Rough figures, taken from calculations and perturbed at random

{"formula": "α-aluminum oxide", "sg": "R-3c", "case": "zinc-vacancy pair (Zn_Al–V_O)", "xc": "approximate HSE", "remark": "at or just beyond a band edge in HSE06", "(1-/2-) double acceptor level below the conduction band [eV]": -0.53}
{"formula": "hexagonal lanthana", "case": "hafnium-oxygen pair (Hf_La–O_i)", "xc": "approximate HSE", "(1+/1-) transition level below the conduction band [eV]": 3.25}
{"formula": "bixbyite scandia", "case": "zirconium-hydrogen pair (Zr_Sc–H_i)", "xc": "approximate HSE", "(0/2-) transition level below the conduction band [eV]": 0.44}
{"formula": "quartz (silica)", "sg": "P3221", "case": "magnesium-phosphorus pair (Mg_Si–P_Si)", "xc": "approximate HSE", "remark": "the host may rearrange around Mg_Si–P_Si(+1)", "donor ionization energy (1+/0) [eV]": 6.25}
{"formula": "zinc-blende GaP", "sg": "F-43m", "case": "Si on Ga's site next to Si on Ga's site", "xc": "approximate HSE", "(2+/1+) double donor level below the conduction band [eV]": 0.92}
{"formula": "gallium nitride", "case": "tin-vacancy pair (Sn_Ga–V_Ga)", "xc": "approximate HSE", "donor ionization energy (1+/0) [eV]": 2.01}
{"formula": "silicon", "case": "gold-carbon pair (Au_Si–C_i)", "xc": "approximate HSE", "remark": "Au_Si–C_i(-1) can rearrange into a lower defect; Au_Si–C_i can rearrange into a lower defect", "(1-/2-) double acceptor level below the conduction band [eV]": 0.58}
{"formula": "monoclinic zirconium dioxide", "sg": "P21/c", "case": "gallium-hafnium pair (Ga_Zr–Hf_Zr)", "xc": "approximate HSE", "remark": "the host may rearrange around Ga_Zr–Hf_Zr(+1); the host may rearrange around Ga_Zr–Hf_Zr(+2)", "(2+/1+) double donor level below the conduction band [eV]": 4.9}
{"formula": "h-boron nitride", "case": "oxygen-oxygen pair (O_N–O_N)", "xc": "approximate HSE", "(0/1-) acceptor level below the conduction band [eV]": 0.03}
{"formula": "beta-Si3N4", "sg": "P63/m", "case": "C on N's site next to Hf on Si's site", "xc": "approximate HSE", "(0/1-) acceptor level below the conduction band [eV]": 4.21}
{"formula": "HfZrO4", "sg": "Pc", "case": "Sc on Hf's site next to Si on Hf's site, an ordered alloy", "xc": "approximate HSE", "remark": "the host may rearrange around Sc_Hf–Si_Hf(+1)", "donor ionization energy (1+/0) [eV]": 4.89}
{"formula": "beta-gallium(III) oxide", "case": "fluorine-nitrogen pair (F_O–N_O)", "xc": "approximate HSE", "donor ionization energy (1+/0) [eV]": 2.89}
{"formula": "zinc-blende AlAs", "sg": "F-43m", "case": "interstitial H next to interstitial H", "xc": "approximate HSE", "remark": "at or just beyond a band edge in HSE06", "(0/2-) transition level below the conduction band [eV]": -0.43}
{"formula": "carbon", "sg": "Fd-3m", "case": "germanium-oxygen pair (Ge_C–O_C)", "xc": "approximate HSE", "donor ionization energy (1+/0) [eV]": 3.18}
{"formula": "4H-silicon carbide", "sg": "P63mc", "case": "chlorine-nitrogen pair (Cl_C–N_C)", "xc": "approximate HSE", "(0/1-) acceptor level below the conduction band [eV]": -0.19}